formula; symmetry; system; functional; work function Φ [eV]
Y3HfN4; C2/m; (132) surface; ML-DFT (r2SCAN); 1.7
TaNiCu2; Pmmn; (001) surface; ML-DFT (r2SCAN); 4.8
Zr3RuCu2; P-3m1; (10-11) surface; ML-DFT (r2SCAN); 3.4
BaAlBi2; I4/mmm, no. 139; (109) surface plane; ML-r2SCAN+rVV10; 3.5
V3Nb2; I4/mmm; (116) surface; ML-DFT (r2SCAN); 3.9
Y2Pd2Au; P4/mbm, no. 127; (201) surface plane; ML-DFT (r2SCAN); 3.4
ZnMn3; R-3m, no. 166; (10-14) surface plane; ML-DFT (r2SCAN); 4.0
niobium dihydride; I4/mmm, no. 139; (103) surface plane; ML-DFT (r2SCAN); 4.0
Li2IrH3; Immm; (031) surface; ML-DFT (r2SCAN); 3.1
SrRh2Ga3; Cmcm; (010) surface; ML-DFT (r2SCAN); 3.4
La3IrO; Pm-3m, no. 221; (310) surface plane; ML-r2SCAN+rVV10; 2.6
IrPt3Au4; P21/m; (10-3) surface; ML-DFT (r2SCAN); 5.5
RhIrGe2; Pmn21, no. 31; (010) surface plane; ML-DFT (r2SCAN); 4.7
Ti12C5N7; R-3m, no. 166; (0001) surface plane; ML-DFT (r2SCAN); 5.9
AcPdTe2; Cmcm, no. 63; (010) surface plane; ML-DFT (r2SCAN); 4.8
NaPd2Pb; Fm-3m, no. 225; (110) surface plane; ML-DFT (r2SCAN); 3.5